Estimates from a network trained on simulations for materials that may not exist (not simulated directly):

With ML-DFT (r2SCAN), we obtain for AlScSiOx glass (Al:Sc:Si = 67:22:11) (remark: a learned potential made the glass) a formation energy of -3.23 eV/atom.
Calculations on Ga–As–S glass (4 at.% Ga, 32 at.% As and 64 at.% S) with ML-r2SCAN+D3 (remark: a learned potential made the glass) yield a formation energy of -0.09 eV/atom.
With ML-DFT (r2SCAN), we obtain for amorphous Ge93Y7 oxynitride with 21% N (remark: a learned potential made the glass) a formation energy of -1.83 eV/atom.
With ML-DFT (r2SCAN), we obtain for Si-Mg-La-O-N glass (cation ratio Si:Mg:La = 52:30:18, N/(N+O) = 0.07) (remark: a learned potential made the glass) a formation energy of -2.95 eV/atom.
Calculations on Ge–Si–Te–S glass (28 at.% Ge, 24 at.% Si, 31 at.% Te and 17 at.% S) with ML-r2SCAN+D3 (remark: a learned potential made the glass) yield a formation energy of -0.04 eV/atom.
Calculations on Al-Si-Sr-O-N glass (cation ratio Al:Si:Sr = 50:44:6, N/(N+O) = 0.3) with ML-DFT (r2SCAN) (remark: a learned potential made the glass) yield a formation energy of -2.42 eV/atom.
With ML-r2SCAN+D3, we obtain for amorphous S16Se84 (remark: a learned potential made the glass) a formation energy of 0.08 eV/atom.
With ML-DFT (r2SCAN), we obtain for SiAlLaSrOx glass (Si:Al:La:Sr = 46:41:11:2) (remark: a learned potential made the glass) a formation energy of -3.11 eV/atom.
With ML-DFT (r2SCAN), we obtain for amorphous Se48Sr46La6 oxide (remark: a learned potential made the glass) a formation energy of -2.33 eV/atom.
Calculations on amorphous As53Al47 oxynitride with 18% N with ML-DFT (r2SCAN) (remark: a learned potential made the glass) yield a formation energy of -2.17 eV/atom.
With ML-r2SCAN+D3, we obtain for Si–As–Se glass (20 at.% Si, 6 at.% As and 74 at.% Se) (remark: a learned potential made the glass) a formation energy of -0.22 eV/atom.
Calculations on Ge–Sb–S glass (16 at.% Ge, 24 at.% Sb and 60 at.% S) with ML-r2SCAN+D3 (remark: a learned potential made the glass) yield a formation energy of -0.23 eV/atom.
Calculations on Sc-Si-O-N glass (cation ratio Sc:Si = 73:27, N/(N+O) = 0.39) with ML-DFT (r2SCAN) (remark: a learned potential made the glass) yield a formation energy of -2.62 eV/atom.
With ML-DFT (r2SCAN), we obtain for amorphous La78Co22 oxide (remark: a learned potential made the glass) a formation energy of -3.06 eV/atom.
Calculations on Si-Y-Ta-O-N glass (cation ratio Si:Y:Ta = 65:21:14, N/(N+O) = 0.1) with ML-DFT (r2SCAN) (remark: a learned potential made the glass) yield a formation energy of -2.88 eV/atom.
With ML-r2SCAN+D3, we obtain for As–Sb–Se glass (16 at.% As, 16 at.% Sb and 68 at.% Se) (remark: a learned potential made the glass) a formation energy of -0.05 eV/atom.
Calculations on Sn–Sb–Se glass (31 at.% Sn, 15 at.% Sb and 54 at.% Se) with ML-r2SCAN+D3 (remark: a learned potential made the glass) yield a formation energy of -0.26 eV/atom.
With ML-r2SCAN+D3, we obtain for Ge–Se–S glass (17 at.% Ge, 18 at.% Se and 65 at.% S) (remark: a learned potential made the glass) a formation energy of -0.08 eV/atom.
Calculations on Si-La-O-N glass (cation ratio Si:La = 77:23, N/(N+O) = 0.06) with ML-DFT (r2SCAN) (remark: a learned potential made the glass) yield a formation energy of -2.97 eV/atom.
With ML-DFT (r2SCAN), we obtain for SiSrTiOx glass (Si:Sr:Ti = 54:27:19) (remark: a learned potential made the glass) a formation energy of -3.10 eV/atom.
With ML-r2SCAN+D3, we obtain for Ge–As–Te–Se glass (25 at.% Ge, 10 at.% As, 31 at.% Te and 34 at.% Se) (remark: a learned potential made the glass) a formation energy of -0.03 eV/atom.
With ML-r2SCAN+D3, we obtain for As–Se–S glass (72 at.% As, 5 at.% Se and 23 at.% S) (remark: a learned potential made the glass) a formation energy of 0.05 eV/atom.
Calculations on Ge–Si–Se glass (23 at.% Ge, 8 at.% Si and 69 at.% Se) with ML-r2SCAN+D3 (remark: a learned potential made the glass) yield a formation energy of -0.21 eV/atom.
Calculations on La-Si-O-N glass (cation ratio La:Si = 50:50, N/(N+O) = 0.4) with ML-DFT (r2SCAN) (remark: a learned potential made the glass) yield a formation energy of -2.56 eV/atom.